Estimated by a model fitted to DFT

estimated HSE06 run on 4H-SiC, F atom occupying a C site beside an As atom occupying a C site finished: binding energy, neutral complex from neutral partners = 1.82 eV
surrogate HSE06 run on α-quartz SiO2, interstitial F next to interstitial Li (remark: shallow levels aren't counted) finished: transition level above valence band (+1/0) = 0.77 eV
ML-HSE06 run on monoclinic HfO2, I-on-O substitution with the N_O substitutional defect as its nearest neighbour (remark: shallow levels aren't counted) finished: ε(+6/+4) referenced to the valence band edge = 0.74 eV
estimated HSE06 run on silicon, interstitial Co atom directly beside a single Mn interstitial (remark: shallow levels aren't counted) finished: transition level above valence band (+1/0) = 0.81 eV
ML-HSE06 run on zinc-blende GaAs in F-43m, Re on Ga's site next to a vacancy of As finished: fixed-charge binding energy for Re_Ga(+1) + v_As(-1) → Re_Ga–v_As(0) = 1.22 eV
surrogate HSE06 run on alpha-Al2O3 in R-3c, S on O's site next to W on Al's site finished: pair binding energy at total charge +2 = 0.6 eV